an ML model of a dielectric-dependent hybrid + spin-orbit coupling gives the junction between SrTiO₃ and KNb₀.₅Sb₀.₅O₃, pseudomorphic on SrTiO₃(001) (remark: this method failed a lab check) a conduction band discontinuity ΔEc (positive if higher in the second layer) of 0.72 eV.
ML-r²SCAN+rVV10 gives the (101̄0) Bi₂Mg₂Ba surface (No. 164) (from the bulk band edges) an ionization potential of 2.90 eV.